Surrogate-model predictions

ML-estimated r2SCAN+rVV10 gives cubic MgAu(110) covered by orthorhombic Pd₃Te₂(010) a W_sep of 1.9 J/m². ML-estimated r2SCAN+rVV10 predicts that tetragonal V₅Si₃(110) covered by orthorhombic AuSn₄(010) has a W_sep of 2.6 J/m².